Q: What does ML-r2SCAN+U give for O19PbPr2Sb3V3 in #159?
A: The bulk modulus is 93 GPa.

Task: estimate the ML-HSE06 hybrid DFT result for Sb replacing Te in indium monotelluride in #160 (remark: further charges may be stable).
Answer: transition level above valence band (0/-1) 0.01 eV

Q: What does ML-r2SCAN meta-GGA give for B20Co71Fe9 metallic glass (remark: a learned potential made the glass; the modulus is about 15% above a fully relaxed glass's)?
A: The Young's modulus is 179 GPa.

Q: What does ML-r2SCAN+rVV10 with HSE06 band edges give for 1L-BiOI on a NbC (100) electrode (remark: this method failed a lab check)?
A: The electron barrier is -0.58 eV.

Task: estimate the ML-r2SCAN+rVV10 with HSE06 band edges result for cubic SrTiO3 (110) with a hexagonal Zn (0001) overlayer (remark: this method failed a lab check).
Answer: electron barrier 0.15 eV

Q: What does an ML model of a dielectric-dependent hybrid+SOC give for LaAl0.25Y0.75O3/LaScO3, pseudomorphic on SrTiO3(001) (remark: this method failed a lab check)?
A: The electron barrier from the first layer into the second is -0.53 eV.

Task: estimate the ML-r2SCAN meta-GGA result for Cd6O16PaV3 in #217 (for T = 300 K).
Answer: isotopically pure lattice thermal conductivity 1.33 W/(m K)

Task: estimate the ML-r2SCAN meta-GGA result for a-Zr0.42Mg0.38Hf0.2O1.62 (remark: a learned potential made the glass).
Answer: static dielectric constant 18.8

Q: What does ML-r2SCAN meta-GGA give for amorphous SiO2/HfO2 with an oxide layer of 75% Na and 25% Y (remark: a learned potential made the glass; this method failed a lab check; the HfO2 is largely crystalline)?
A: The threshold shift is -1.359 V.

Task: estimate the ML-r2SCAN+rVV10 result for BiO4Pb2Tl in #35.
Answer: hole mass 1.50 m_e

Task: estimate the ML-r2SCAN meta-GGA result for U and C on each other's sites in U2PtC2 in I4/mmm (charge: 0).
Answer: energy to exchange two nearby atoms 7.55 eV

Q: What does ML-r2SCAN+rVV10 with HSE06 band edges give for Pnnm FeP2(001) on Fd-3m Ge(100), fit 2?
A: The valence offset (film less substrate) is -0.96 eV.